Estimated by a model fitted to DFT

## Pt2Si3(10-10) on top of hexagonal zinc sulfide (10-10) [4H polytype]
ML-estimated r²SCAN+rVV10 results
remark: this method failed a lab check: work of separation
work of separation: 1.14 J/m²

## Fm-3m PrH2(110) on Pnma CaSnO3(001)
ML-estimated r²SCAN+rVV10 results
remark: this method failed a lab check: work of separation
work of separation: 2.32 J/m²

## Pd7Se4(110) on top of diyttrium carbide (0001)
ML-estimated r²SCAN+rVV10 results
work of separation: 3.31 J/m²

## terbium(0001) on top of 4H silicon carbide (10-10)
ML-estimated r²SCAN+rVV10 results
remark: this method failed a lab check: work of separation
work of separation: 4.04 J/m²

## Bi3Se4(0001) on top of magnesium iodide (0001)
ML-estimated r²SCAN+rVV10 results
remark: this method failed a lab check: work of separation
work of separation: 0.25 J/m²

## Pnma Co2Si(101) on Pnma Ni2Si(101)
ML-estimated r²SCAN+rVV10 results
work of separation: 5.56 J/m²

## actinium(110) on top of scandium vanadate (101)
ML-estimated r²SCAN+rVV10 results
remark: this method failed a lab check: work of separation
work of separation: 1.66 J/m²

## TmTl(111) on top of Hf3Al3C5(0001)
ML-estimated r²SCAN+rVV10 results
work of separation: 2.54 J/m²

## Fm-3m Cu(111) on P42/nmc Nb4O5(100)
ML-estimated r²SCAN+rVV10 results
work of separation: 2.8 J/m²

## PtCoO2(0001) on top of NbGa3(001)
ML-estimated r²SCAN+rVV10 results
work of separation: 5.31 J/m²

## beryllium sulfide (110) on top of calcium molybdate (101)
ML-estimated r²SCAN+rVV10 results
work of separation: 0.77 J/m²

## actinium dihydride (111) on top of germanium selenide (001)
ML-estimated r²SCAN+rVV10 results
remark: this method failed a lab check: work of separation
work of separation: 1.06 J/m²